Rough figures, taken from calculations and perturbed at random

approximate HSE06 gives a nearest-neighbor pair of zirconium at a hafnium site and a calcium atom occupying a hafnium site in baddeleyite-type HfO2 (remark: the host may rearrange around Ca_Hf–Zr_Hf(0); the host may rearrange around Ca_Hf(0)) a binding energy, neutral complex from neutral partners of 0.4 eV.

approximate HSE06 predicts that O on C's site next to interstitial H in beta-SiC has a neutral binding energy of 2.11 eV.

approximate HSE06 gives the O vacancy in the first coordination shell of a vacancy left by a missing Ga atom in β-Ga2O3 (remark: a lower state of v_Ga–v_O(+2) may be missing; v_Ga–v_O can rearrange into a lower defect; v_Ga can rearrange into a lower defect) a stabilization energy of the pair in v_Ga(0) + v_O(+2) → v_Ga–v_O(+2) of 1.96 eV.

approximate HSE06 predicts that the S-on-N substitution next to a single N vacancy in 2H-AlN has an energy released by the reaction S_N(+1) + v_N(0) → S_N–v_N(+1) of 0.82 eV.